Machine-learning estimates, not calculations

| Compound | Space group | System | Functional | Result |
|---|---|---|---|---|
| monoclinic HfO2 | - | nearest-neighbour pair of Lu substituting for Hf and one Be atom in place of a host Hf atom | ML-HSE06 | complex binding energy with E_F at the conduction band's bottom -0.15 eV |
| 4H-SiC | P6$_3$mc | vanadium on the C site paired with a native C interstitial | surrogate hybrid DFT (HSE06) | binding energy (positive if they attract) (vanadium_C(0) + C_i(0) → vanadium_C–C_i(0)) 1.92 eV |
| α-quartz SiO2 | P3221 | C_O-Fe_i complex | ML-predicted HSE06 | energy lowering upon pairing, C_O(0) + Fe_i(0) → C_O–Fe_i(0) 2.74 eV |
| cubic BN | - | C on B's site next to P on B's site | ML-predicted HSE06 | binding energy of the pair in charge state +3 -1.61 eV |
| β-Si3N4 | - | I_N-Li_i pair | estimated HSE06 | binding energy, neutral complex from neutral partners 1.44 eV |
| wurtzite BeO | P63mc | selenium at an oxygen site beside sulfur in place of one oxygen atom | estimated HSE06 | binding energy (positive if they attract) (S_O(+2) + Se_O(+1) → S_O–Se_O(+3)) 0.03 eV |
| HfZrO4 | Pc | complex of a Mg_Zr substitution and a Cu atom at an interstitial site, an ordered alloy | ML-HSE06 | energy gain upon Mg_Zr(-2) + Cu_i(+1) → Mg_Zr–Cu_i(-1) 0.89 eV |
| α-Al2O3 | - | Cd_Al-Be_i complex | ML-predicted HSE06 | binding energy (positive if they attract) (Fermi level at the conduction band's bottom) 0.45 eV |